formula, space group, theory, energy of formation [eV/atom]
In2RhO6, P42/mnm, ML-r2SCAN+U, -1.26